Machine-learning estimates, not calculations

| Compound | Symmetry | System | Theory | Remark | Result |
|---|---|---|---|---|---|
| α-quartz SiO2 | - | Ag on Si's site next to S on O's site | ML-predicted HSE06 | shallow levels aren't counted | +1/-1 level, VBM-referenced 2.41 eV |
| zinc-blende SiC | - | Sb on Si's site next to Sb on Si's site | estimated HSE06 | - | binding energy (positive if they attract) (Sb_Si(+1) + Sb_Si(+1) → Sb_Si–Sb_Si(+2)) -0.55 eV |
| β-Ga2O3 | C2/m | Ca occupying one Ga site and the Cu interstitial on neighbouring sites | estimated HSE06 | - | defect-pair binding energy for Ca_Ga(0) + Cu_i(+2) → Ca_Ga–Cu_i(+2) 0.53 eV |
| diamond-cubic Ge | - | C atom occupying a Ge site next to a Sb atom occupying a Ge site | estimated HSE06 | - | binding energy (positive if they attract) (C_Ge(0) + Sb_Ge(+1) + e⁻ → C_Ge–Sb_Ge(0)) 0.06 eV |
| HfZrO4 | Pc | carbon at a zirconium site next to tungsten in place of one hafnium atom, an ordered alloy | estimated HSE06 | - | reaction energy gain for C_Zr(0) + W_Hf(0) → C_Zr–W_Hf(0) 0.6 eV |
| β-Si3N4 | - | substitutional Ti on the Si site next to Zn on the Si sublattice | estimated HSE06 | - | complex binding energy for total charge -2 0.24 eV |
| silicon | - | nearest-neighbor pair of a Cu_i interstitial and a vacant silicon site | surrogate HSE06 | - | binding energy (positive if they attract) (v_Si(-1) + Cu_i(+1) → v_Si–Cu_i(0)) 1.69 eV |
| sinoite (Si2N2O) | - | V_Si vacancy beside N replacing an O atom | ML-estimated HSE06 | - | defect-pair binding energy for N_O(-1) + v_Si(0) → N_O–v_Si(-1) 1.84 eV |
| monoclinic ZrO2 | - | Al on Zr's site next to interstitial O | ML-HSE06 | - | binding energy of the +1 complex 1.58 eV |
| hafnon (HfSiO4) | - | I in place of one O atom next to P on the Si site | ML-HSE06 | - | reaction energy gain for I_O(+2) + P_Si(+1) → I_O–P_Si(+3) -0.62 eV |
| monoclinic HfO2 | - | As on Hf's site next to Cu on Hf's site | ML-estimated HSE06 | shallow levels aren't counted | -2/-4 charge-state transition energy above the VBM 3.91 eV |
| zinc-blende InP | - | nearest-neighbour configuration of a single Zr atom replacing In and Ga at a site normally held by P | estimated HSE06 | - | neutral-state association energy 1.16 eV |